Estimated by a model fitted to DFT

A-La2O3, F_O–Sc_La pair / ML-predicted HSE06 / E_bind (positive = bound) for F_O• + Sc_La′ → (F_O–Sc_La)×: 0.33 eV
rutile GeO2 (#136), Si_Ge–Co_i pair / ML-estimated HSE06 / E_bind (positive = bound) for Si_Ge× + Co_i••• → (Si_Ge–Co_i)•••: 0.25 eV
tetragonal HfO4Si (#141), Ba_Hf–La_Hf pair / ML-HSE06 / E_bind (positive = bound) for Fermi energy at mid-gap: -0.55 eV
wurtzite GaN (P63mc), Mn on Ga's site next to Na on Ga's site / ML-predicted HSE06 / E_bind (positive = bound) for Mn_Ga′ + Na_Ga′′ → (Mn_Ga–Na_Ga)′′′: -0.93 eV
sapphire (Al2O3), Ag_Al–Mg_Al pair / estimated HSE06 / E_bind (positive = bound) for Ag_Al× + Mg_Al× → (Ag_Al–Mg_Al)×: 0.63 eV
cubic O3Sc2 (#206), Sr_Sc–V_Sc pair / ML-estimated HSE06 / E_bind (positive = bound) for Fermi energy at mid-gap: -0.43 eV
CuAu-type In0.5Ga0.5As, Be_Ga–K_In pair, compositionally ordered alloy / surrogate HSE06 / E_bind (positive = bound) for Be_Ga′ + K_In′ → (Be_Ga–K_In)′′: 0.08 eV
AlN, S_N–Cr_i pair / ML-estimated HSE06 / E_bind (positive = bound) for neutral pair from neutral constituents: 0.88 eV
ferroelectric orthorhombic HfO2, C_Hf–Si_Hf pair / ML-HSE06 / E_bind (positive = bound) for Fermi energy at the conduction band edge: 0.14 eV
bixbyite In2O3, C_O–N_i pair / ML-estimated HSE06 / E_bind (positive = bound) for neutral pair from neutral constituents: 3.14 eV
AsGa, Fe_i–H_i pair / ML-HSE06 / E_bind (positive = bound) for Fe_i• + H_i′ → (Fe_i–H_i)×: 1.04 eV
quartz (O2Si) (#154), As_Si–Nb_Si pair / ML-estimated HSE06 / E_bind (positive = bound) for As_Si′ + Nb_Si× → (As_Si–Nb_Si)′: 1.12 eV
hexagonal BN, As_B–Sr_B pair / estimated HSE06 / E_bind (positive = bound) for As_B•• + Sr_B× → (As_B–Sr_B)••: 1.12 eV
4H-CSi, P_C–V_C pair / ML-predicted HSE06 / E_bind (positive = bound) for P_C• + V_C× → (P_C–V_C)•: 0.73 eV
cubic C (#227), Ge_C–La_C pair / ML-predicted HSE06 / E_bind (positive = bound) for Ge_C× + La_C•• → (Ge_C–La_C)••: 1.29 eV
2H-S2W (#194), Fe_W–Nb_W pair / estimated HSE06 / E_bind (positive = bound) for Fe_W× + Nb_W′ → (Fe_W–Nb_W)′: -0.07 eV
wurtzite ZnO (P63mc), F on O's site next to Si on Zn's site / ML-estimated HSE06 / E_bind (positive = bound) for neutral pair from neutral constituents: -1.35 eV
Si, Zn_Si–Na_i pair / surrogate HSE06 / E_bind (positive = bound) for Fermi energy at the conduction band edge: 1.12 eV
bixbyite O3Y2, Zn_Y–H_i pair / ML-predicted HSE06 / E_bind (positive = bound) for Fermi energy at mid-gap: 0.91 eV
Ge, Au_Ge–O_i pair / estimated HSE06 / E_bind (positive = bound) for neutral pair from neutral constituents: 0.45 eV
zinc blende Si0.5Ge0.5, S_Si–Sn_Si pair, compositionally ordered alloy / ML-estimated HSE06 / E_bind (positive = bound) for S_Si•• + Sn_Si× → (S_Si–Sn_Si)••: 0.05 eV
InP, C_P–Te_P pair / surrogate HSE06 / E_bind (positive = bound) for neutral pair from neutral constituents: 1.73 eV
2H-MoS2, Se_S–Zr_Mo pair / ML-HSE06 / E_bind (positive = bound) for Fermi energy at mid-gap: -0.06 eV
GaSb, Li_Ga–Zn_Ga pair / surrogate HSE06 / E_bind (positive = bound) for neutral pair from neutral constituents: -0.08 eV
GaP, Ca_Ga–Co_i pair / ML-predicted HSE06 / E_bind (positive = bound) for Ca_Ga′ + Co_i• → (Ca_Ga–Co_i)×: 0.63 eV
β-Si3N4 (P63/m), Ti on Si's site next to interstitial Cr / ML-estimated HSE06 / E_bind (positive = bound) for Ti_Si× + Cr_i•• → (Ti_Si–Cr_i)••: 0.52 eV
beta-Ga2O3, Cd_Ga–Zn_Ga pair / ML-predicted HSE06 / E_bind (positive = bound) for neutral pair from neutral constituents: 0.47 eV
monoclinic O2Zr, Hf_Zr–In_Zr pair / surrogate HSE06 / E_bind (positive = bound) for Hf_Zr× + In_Zr• → (Hf_Zr–In_Zr)•: -0.02 eV
monoclinic GaInO4Zn (#10), Ca_In–Hf_Ga pair, compositionally ordered alloy / ML-predicted HSE06 / E_bind (positive = bound) for Ca_In′ + Hf_Ga• → (Ca_In–Hf_Ga)×: 0.42 eV
HfZrO4 (Pc), As on O's site next to interstitial H, an ordered alloy / estimated HSE06 / E_bind (positive = bound) for Fermi energy at mid-gap: 0.68 eV
zircon-type O4SiZr, Sn_Si–F_i pair / surrogate HSE06 / E_bind (positive = bound) for neutral pair from neutral constituents: 0.48 eV